The numbers that follow are not calculations or measurements: all are machine-learned estimates of what the specified method would give. Some random noise has been added.

Our ML-r2SCAN+rVV10 estimate of the work of separation (relaxed separated slabs minus the joined interface, per unit area, with the impurity on its preferred side) for Sc(0001) on spinel-type MgAl2O4(001) with H at a coverage of 1.50 ML where the two meet (remark: this method failed a lab check: a work of adhesion's change between two substrates) is about 1.3 J/m2.
With ML-r2SCAN+rVV10, the relaxed work of separation (impurity left on the energetically preferred surface) for the interface between Pd(111) and S-ended Ti2SC(0001) (211 MAX structure) containing 3.2 atoms of Mn per square nanometre (remark: this method has passed no lab check, and failed one on pairs that react) is 2.5 J/m².
Property: relaxed work of separation (cost per unit area of detaching the film, with the impurity on the more favourable face); system: Rh(001) bonded to rutile-type IrO2(100) with 7.1 atoms of N per square nanometre in between (remark: this method has passed no lab check, and failed one on pairs that react); ML-r2SCAN+rVV10 value: 2.2 J/m2.
Note on the Mg(0001)-on-baddeleyite-type HfO2(-111) interface carrying 9.2e14 atoms/cm² of O (remark: this method failed a lab check: a work of adhesion's change between two substrates): work of separation with ML-r2SCAN+rVV10 is 2.4 J/m2.
ML-r2SCAN | the Co(0001)/sinoite-type Si2N2O(110) interface with 10.6 Si atoms per square nanometre (remark: not checked against measurements) | work of separation after relaxation | 1.9 J/m²
Next is the Pt(111)/Ta3N5(110) (pseudobrookite structure) junction incorporating a sheet density of 9.8e14 N atoms per cm² (remark: this method failed its lab check), where ML-r2SCAN+rVV10 puts the work of separation (relaxed, with the impurity staying on whichever surface gives the lower energy) at about 0.78 J/m².
In the case of Cu(111) on C40-type TaSi2(0001) with 2.5e14 atoms/cm² of N trapped beneath the film (remark: this method has passed no lab check, and failed one on pairs that react), the work of separation from ML-r2SCAN+rVV10 is about 2.67 J/m².
The ML-r2SCAN result for the work of separation after relaxation of the Ir(111)/Ta2O5(110) (B-type pentoxide structure) interface with O at an areal density of 10.9 nm^-2 (remark: not checked against measurements) is 0.1 J/m2.
The relaxed adhesion energy (work per area to split the interface, minimized over which surface keeps the impurity) for the Ca(001)/WC-ended W2C(110) (ζ-Fe2N structure) interface after the addition of 0.62 ML of S (remark: not checked against measurements), according to ML-r2SCAN, is about 2.1 J/m².
The ML-r2SCAN+rVV10 result for the relaxed work of separation (impurity left on the energetically preferred surface) of the interface between Ni(001) and RuO2(110) (rutile structure) containing C impurities at 8.9e14 cm⁻² (remark: this method has passed no lab check, and failed one on pairs that react) is 2.0 J/m².
For a system consisting of a film of Rh(001) on HfO2(001) (tetragonal zirconia structure) with 9.4e14 F atoms per square centimetre at the interface (remark: not checked against measurements), the ML-r2SCAN relaxed work of separation (impurity left on the energetically preferred surface) is 1.3 J/m2.
The separation energy per unit area (after relaxation, impurity kept on the side that minimizes the energy) obtained with ML-r2SCAN+rVV10 for the K(110)-on-TaN-ended TaN(10-11) (tungsten carbide structure) interface carrying 13.7 H atoms per square nanometre (remark: this method has passed no lab check, and failed one on pairs that react) is 1.7 J/m2.
As for Mo(110)/Mo-ended SrMoO3(001) (cubic perovskite structure) with 6.4 Cl atoms per square nanometre between film and substrate (remark: this method has passed no lab check, and failed one on pairs that react), the interfacial work of separation with ML-r2SCAN+rVV10 comes out at 0.8 J/m2.
Here the interfacial work of separation for Co(0001)/Ga2O3(100) (β-gallia structure) with 0.20 ML of S between film and substrate (remark: this method failed a lab check: a work of adhesion's change between two substrates) is given by ML-r2SCAN+rVV10 as 0.40 J/m2.
We report the ML-r2SCAN relaxed separation energy per unit area for Na(110) bonded to TaN-ended TaN(0001) (ε-TaN structure) with 10.7 atoms/nm² of Cl in between (remark: not checked against measurements) as about 1.3 J/m2.
ML-r2SCAN puts the relaxed separation work (lower of the values for leaving the impurity on the film or on the substrate) for Rh(111) on lithium niobate-type LiTaO3(10-10) with an amount of P equivalent to 0.58 ML between them (remark: not checked against measurements) at 0.1 J/m2.
The ML-r2SCAN+rVV10 number for the relaxed interfacial work of separation of B-ended aluminium diboride-type ScB2(11-21) coated with Cd(0001), with 1.3e15 atoms/cm² of N at the boundary (remark: this method has passed no lab check, and failed one on pairs that react) is about 0.9 J/m².
